# Properties predicted by machine learning

Within ML-r²SCAN, SrGeO4 (I41/a) is found to have a mean sound velocity vm of 3.26 km s⁻¹.

Within ML-r²SCAN, La2RuZn16 (R3m) is found to have a mean sound velocity vm of 2.74 km s⁻¹.

Mn4AlSnGe (P4mm) was studied in ML-r²SCAN, where its mean sound velocity vm equals 2.98 km s⁻¹.

Within ML-r²SCAN, Pd6ZnSb (P4/mmm) is found to have a mean sound velocity vm of 2.22 km s⁻¹.

Within ML-r2SCAN+rVV10, SrMn3Te4 (P4/mmm) is found to have a mean sound velocity vm of 2.06 km s⁻¹.

GaHf4S8 (F-43m) was studied in ML-r²SCAN, where its mean sound velocity vm equals 2.57 km s⁻¹.

Within ML-r2SCAN+U, MnY3O7 (P21) is found to have a mean sound velocity vm of 4.30 km s⁻¹.

Within ML-r²SCAN, scandium(III) sulfide (C2/c) is found to have a mean sound velocity vm of 4.24 km s⁻¹.

Within ML-r²SCAN, Ba2NiSiGa6 (R-3m) is found to have a mean sound velocity vm of 2.70 km s⁻¹.

Pd5SnS (P4/mmm) was studied in ML-r²SCAN, where its mean sound velocity vm equals 2.01 km s⁻¹.

Within ML-r²SCAN, LaRuGeSi (P21/m) is found to have a mean sound velocity vm of 3.20 km s⁻¹.

Within ML-r2SCAN+U, Ce2Br5F2 (Cmmm) is found to have a mean sound velocity vm of 1.81 km s⁻¹.